Output of a DFT surrogate for known or invented materials:

At the ML-r²SCAN level, Hf3 Pt4 (space group R-3) shows a negative of the ratio of the real to the imaginary part of the permittivity at 633 nm of 0.06.
According to ML-r²SCAN, Au10 Ca1 Ga2 (space group Fmmm) has an interband contribution to ε2 at 2 eV of 14.4.
At the ML-r²SCAN level, HfZr2Ni4Bi2Sn2 (space group I-42m) (at 300 K) shows a 90% thermal conductivity accumulation frequency of 101 cm⁻¹.
According to ML-r2SCAN+U, Be3 Mg1 Ni2 O8 Pd1 (space group Fd-3m) (temperature: 300 K) has a thermal diffusivity α (lattice only) of 10.0 mm²/s.